crystal, symmetry, theory, vl [km s⁻¹]
samarium cobalt silicide Sm2CoSi2, "C2/m, No. 12", ML-r²SCAN, 4.9
Ir5O2V5, "C2/m, No. 12", ML-r²SCAN, 5.7
CoLa2Mn2Ru3V, "R-3m, No. 166", ML-r²SCAN, 4.3
Y-Ag-Au-Al compound Y4Ag2AuAl, "R-3m, No. 166", ML-r²SCAN, 4.0
thallium calcium sulfide Tl2Ca2S3, "C2/c, No. 15", ML-r2SCAN+rVV10, 3.5
O2SSr3, "P-3m1, No. 164", ML-r2SCAN+rVV10, 5.5
In4Cu3Ga, Pmm2, ML-r²SCAN, 3.7
Sr-Pd-Ga compound Sr2PdGa3, "Pmm2, No. 25", ML-r²SCAN, 3.8
lanthanum niobium oxide LaNbO4, "I4_1/amd, No. 141", ML-r²SCAN, 5.5
HfTi4Ir, C2/m, ML-r²SCAN, 5.1
As3Mn3O24P3Sn, "Amm2, No. 38", ML-r2SCAN+U, 6.3
holmium cobalt boride HoCo4B4, "P4_2/nmc, No. 137", ML-r²SCAN, 6.8
dysprosium tungsten nitride DyWN2, "Pnma, No. 62", ML-r²SCAN, 6.0
Cl4I2K2Pd, "I4/mmm, No. 139", ML-r2SCAN+rVV10, 2.9
praseodymium molybdenum oxide Pr7Mo7O30, "R-3, No. 148", ML-r2SCAN+U, 5.8
Fe17Si4Ni6, I-4m2, ML-r²SCAN, 5.9
La-Fe-Ir-Al compound La2Fe3IrAl4, "P-4m2, No. 115", ML-r²SCAN, 4.6
sodium scandium telluride NaSc2Te4, "P4/mbm, No. 127", ML-r2SCAN+rVV10, 3.3
AsLa4Se2Te, "P2/m, No. 10", ML-r2SCAN+rVV10, 4.3
Sr-Co-Bi compound Sr2Co2Bi, "C2/c, No. 15", ML-r²SCAN, 3.4
Cu2CdGeOS3, Cm, ML-r2SCAN+rVV10, 4.9
rhodium tantalum oxide RhTaO4, "I4/m, No. 87", ML-r²SCAN, 5.7
iron rhodium scandium oxide FeRhScO6, "P-31c, No. 163", ML-r2SCAN+U, 7.5
strontium zinc vanadium oxide SrZnV2O7, "P2_1/c, No. 14", ML-r2SCAN+U, 5.5
Nb-W-Cr compound NbW2Cr, "F-43m, No. 216", ML-r²SCAN, 5.3
Nb-Ir-Zn compound NbIrZn, "P-62m, No. 189", ML-r²SCAN, 5.0
TiMoInC, P63mc, ML-r²SCAN, 6.3
C18H54B2Ga2Si4, "P-1, No. 2", ML-r2SCAN+rVV10, 3.7
lanthanum nickel iridium germanide LaNiIrGe2, "P4/nmm, No. 129", ML-r²SCAN, 4.9
MgOSrTe, "P3m1, No. 156", ML-r²SCAN, 4.4
AuCSbY4, "Cmcm, No. 63", ML-r2SCAN+rVV10, 4.5
calcium bismuth tantalum oxide CaBiTaO6, "P-31c, No. 163", ML-r²SCAN, 4.8